Surrogate-model predictions

At the surrogate r2SCAN+rVV10 level, I4/mmm In(001) on Pnma Ni2Ge(100) shows an interfacial work of separation of 2.04 J m-2.
According to surrogate r2SCAN+rVV10, a film of P42/mnm IrO2(100) on Fd-3m YPt2(110) has an interfacial work of separation of 3.84 J m-2.
According to surrogate r2SCAN+rVV10, a film of I4/mmm In(001) on P-6m2 WN(10-12) has an interfacial work of separation of 2.66 J m-2.
At the surrogate r2SCAN+rVV10 level, a film of Fm-3m NbN(100) on I222 Ag2BaSnS4(001) (remark: this method failed a lab check: work of separation) shows an interfacial work of separation of 0.89 J m-2.
At the surrogate r2SCAN+rVV10 level, a film of P63/mmc Nb2AlC(0001) on I-42d CuAlTe2(103) (remark: this method failed a lab check: work of separation) shows an interfacial work of separation of 2.76 J m-2.
According to surrogate r2SCAN+rVV10, a film of Fm-3m GdSb(100) on P3121 IrGe4(10-11) has an interfacial work of separation of 1.55 J m-2.
According to surrogate r2SCAN+rVV10, P42/mnm Ti2N(210) on P4/mmm TaRu(110) has an interfacial work of separation of 4.31 J m-2.
At the surrogate r2SCAN+rVV10 level, a film of I4/mcm Pt3Ge(112) on Fd-3m HfMo2(110) shows an interfacial work of separation of 5.76 J m-2.